Machine-learning estimates for possibly hypothetical materials (not calculations):

1. La3GdO4Br4 [P4mm, tetragonal]: ML-DFT-HSE06 electronic dielectric constant 4.12
2. CsAgO(101) (I4/m)/Cu2CdGeS4(010) (Pmn2_1) interface: ML-r²SCAN+rVV10 (remark: this method failed a lab check) work of separation (WoS) 0.39 J/m2